These calculated values have been blurred a little, so none is exact.

For the free energy of segregation to grain boundaries of O in Co at 750 K, approximate r2SCAN meta-GGA yields -0.8 eV.
We report the approximate HSE06 hybrid DFT binding energy (positive if they attract) (Cl_S(+1) + Ta_Mo(-1) → Cl_S–Ta_Mo(0)) for Cl on S's site next to Ta on Mo's site in 2H-MoS2 (P63/mmc) as about 0.41 eV.
Property: binding energy (positive if they attract) (between neutral defects); system: Si on Ga's site next to a vacancy of As in CuAu-I ordered InGaAs2 (P-4m2, an ordered alloy); approximate HSE06 hybrid DFT value: about -0.3 eV.
At the approximate r2SCAN+rVV10 with HSE06 band edges level, the electron barrier from the lower sheet into the upper for WTeS on HgI2 is -0.5 eV.
Next is a BiTeBr/Sb2Te3 heterobilayer (remark: unreliable, as it has next to no gap; this method failed a lab check: barrier for holes), where approximate r2SCAN+rVV10 with HSE06 band edges puts the hole barrier from the lower sheet into the upper at about 1.6 eV.
Question: For Cd on In's site next to a vacancy of In in zinc-blende InP (F-43m) (remark: Cd_In–v_In(0) can rearrange into a lower defect; the host may rearrange around Cd_In–v_In(0); Cd_In–v_In can rearrange into a lower defect; v_In(0) can rearrange into a lower defect; the host may rearrange around v_In(0); v_In can rearrange into a lower defect), what is the binding energy (positive if they attract) (between neutral defects) in approximate HSE06 hybrid DFT? Answer: 1.9 eV.
In the approximate r2SCAN meta-GGA description of C on O's site next to W on Hf's site in monoclinic HfO2 (P21/c) (remark: C_O–W_Hf can rearrange into a lower defect), the lowest energy found relative to the nearest pair (charge 0, 3.92 Å apart) is about 3.18 eV.
Approximate r2SCAN+rVV10 with HSE06 band edges | Pa-3 SrN2O6(110) on C2/m Zn2V2O7(021) | conduction offset (film less substrate) | 0.7 eV
The shift of the band offsets (Si0.75Ge0.25 less Si) obtained with approximate r2SCAN meta-GGA for an interfacial N_Ge or N_Si defect in the Si0.75Ge0.25/Si(110) heterostructure (1.19 × 10¹⁴ atoms per square centimeter) (remark: another sort of site lies lower; the alloy is an ordered stand-in) is about 0.01 eV.
In the approximate r2SCAN meta-GGA description of Te substituting for Ge or Si at the Si/Si0.75Ge0.25(001) interface (1.66 × 10¹⁴ atoms per square centimeter) (remark: the alloy is an ordered stand-in), the energy relative to the main interface site (in place of Si, in the first atomic layer of Si0.75Ge0.25) is 0.1 eV.
For titanium replacing magnesium complexed with gallium replacing magnesium in MgO, we find the approximate PBE0 binding energy (positive if they attract) (Ga_Mg(-1) + Ti_Mg(0) → Ga_Mg–Ti_Mg(-1)) to be 0.01 eV.
This section concerns the interface between In0.25Ga0.75N and the GaN(0001) substrate, whose conduction band offset (In0.25Ga0.75N less GaN) in approximate HSE06 hybrid DFT is about -0.7 eV.
We report the approximate r2SCAN meta-GGA segregation energy (from the interior of In0.5Ga0.5P) for interstitial Cu at the In0.5Al0.5P/In0.5Ga0.5P(001) interface (1.55 × 10¹⁴ atoms per square centimeter) as about -0.20 eV.
